Values estimated by a neural network for real and hypothetical materials

According to ML-r2SCAN meta-GGA, VW₃ (#166) has a plasma energy ħω_p of 6.47 eV. According to an ML model of the study of adsorption in HSE06+D4 (starting from r2SCAN's structures), Ti₃CrAl₂(131) surface (#65) has a hydrogen adsorption energy E_ads at the HSE06-D4 level of -1.42 eV.